Estimates for ideal, clean interfaces

hexagonal CdS(101̄0)/CdTe(100) / ML-r2SCAN+rVV10 / work of separation: 0.47 J/m²
Fm-3m TiN(100) on P4/mmm FePt(001) / ML-r2SCAN+rVV10 / work of separation: 2.68 J/m²
Li(110) on ReB2(10−10) (rhenium diboride structure) / ML-r2SCAN+rVV10 (remark: this method has passed no lab check, and failed one on pairs that react) / work of separation: 2.99 J/m²
Ru₂Si(010)/Rb₂PtS₂(001) / ML-r2SCAN+rVV10 (remark: this method failed a lab check: work of separation) / work of separation: 0.57 J/m²
Er₂O₂Se(011̄1)/K₂S(110) / ML-r2SCAN+rVV10 / work of separation: 0.44 J/m²
LaCd(110)/ScGe₂(021) / ML-r2SCAN+rVV10 / work of separation: 2.37 J/m²
YCo₅(0001)/Sr₃V₂O₈(0001) / ML-r2SCAN+rVV10 (remark: this method failed a lab check: work of separation) / work of separation: 0.9 J/m²
HfC(100)/Pt(100) / ML-r2SCAN+rVV10 / work of separation: 4.07 J/m²